# Learned estimates of DFT results for possibly hypothetical materials (not calculations)

According to ML-r²SCAN+U, Zr3Ta3Cu3Se14 (I4/mcm, No. 140) has an estimated bandgap energy of 0.00 eV.

At the ML-r²SCAN level, the (30-1) surface of Zr2Cr3Mn (C2/m) shows a work function Φ of 3.71 eV.

According to an ML model of the study of adsorption in HSE06+D4 (starting from r²SCAN+rVV10's structures), the BAlSb2(1 1 2) surface (P-4m2, No. 115) has a S adsorption energy (HSE06+D4) of -1.16 eV.

According to an ML model of the study of adsorption in HSE06+D4 (starting from r²SCAN's structures), the MgCaP2O7(1 1 0) surface (C2, No. 5) has an adsorption energy E_ads of CO calculated using HSE06 with the D4 dispersion correction of -0.34 eV.

According to ML-r²SCAN+rVV10, ZrSn2O6 (P-31m) has a compression modulus of 205 GPa.

According to ML-r²SCAN, Al with F in solid solution (700 K) has a segregation free energy at grain boundaries (ΔF_seg) of -0.74 eV.

At the ML-r²SCAN level, Sc8TaNb3Zn3In (R-3, No. 148) shows a compression modulus of 87 GPa.

According to ML-r²SCAN+rVV10, melt-quenched amorphous Te25.1Mg12.4O62.5 (remark: a learned potential made the glass) has a formation energy per atom of -1.58 eV/atom.

According to ML-r²SCAN, the a-HfO2/crystalline Rh3WN4 interface (remark: a learned potential made the glass; this method failed a lab check) has an effective work function of 4.45 eV.

According to ML-r²SCAN, the GaRhO3(0001) surface (R-3, No. 148) has a specific surface energy of 1.10 J/m².

According to ML-r²SCANh, ordered Ba0.875Ca0.125Ta2O6 (P3, No. 143) has a formation energy from the elements of -3.26 eV/atom.

At the ML-r²SCAN level, a Nb5Si3/BeTe (001) stack shows an interface energy E_int of 1.43 J/m².

At the ML-r²SCAN level, Ba4ScRuO8 (P-1, No. 2) shows an electron effective mass of 3.8 mₑ.

According to ML-r²SCAN+rVV10, amorphous Mo54Hf24Si22 oxynitride with 45% N (remark: a learned potential made the glass) has an elastic modulus of 135 GPa.

According to ML-r²SCAN+U, the TiVF6(0001) surface (R-3, No. 148) (from the bulk band edges) has an IP of 5.52 eV.

At the ML-r²SCAN and r²SCAN+rVV10 level, Sb2SSe2 (P63mc, No. 186) shows an optical permittivity ε_opt of 19.6.